Predictions of a model fitted to DFT for possibly hypothetical materials (not simulated directly).

With ML-r2SCAN, we obtain for the CdBi/a-HfO₂ interface (remark: a learned potential made the glass) a unrelaxed work of separation of 0.35 J/m².
With ML-r2SCAN, we obtain for the Cu₃Ni/a-SiO₂ interface (remark: a learned potential made the glass) a unrelaxed work of separation of 0.50 J/m².